Calculated results with some random noise added

Formula; Space group; Case; Functional; Neutral binding energy [eV]
BN; F-43m; first-neighbour pair formed by Be substituting for B and an interstitial H atom; approximate HSE06; 5.84